Compound	Symmetry	Theory	ρ(300 K) [μΩ·cm]
Zr4Pa2CoBi8Pd3	#123	ML-r²SCAN	45.8
MgGe6	#63	ML-r²SCAN	32.7
Ti2ScN	#194	ML-r²SCAN	44.2
Zn8Co	#139	ML-GGA-PBEsol	12.3
Fe5P	#164	ML-GGA-PBEsol	33.5
Co5Mg2	#166	ML-GGA-PBEsol	9.6
Nd2Lu3Sc20O5	Cmcm	ML-r²SCAN	144
Sc5HfN6	C2/m	ML-r²SCAN	11.6
Pd6Ge2P	#189	ML-PBEsol + spin-orbit coupling	24.0
SrCoPdAs2	#119	ML-r²SCAN	48
CaZn2Si2	#12	ML-r²SCAN	38.3
RePt3	#221	ML-r²SCAN	30.3
AlNi3	#12	ML-GGA-PBEsol	8.6
La3IrIn	#11	ML-r²SCAN	176
Pt3Ga7	R-3	ML-r²SCAN	30.3
Zr3P2	#139	ML-r²SCAN	30.8